Estimated by a model fitted to DFT

Compound	Case	Theory	Remark	-1/-2 thermodynamic level below the CBM [eV]
2H-MoS2	Ti_Mo-Zr_Mo pair	estimated HSE06	shallow levels aren't counted	1.27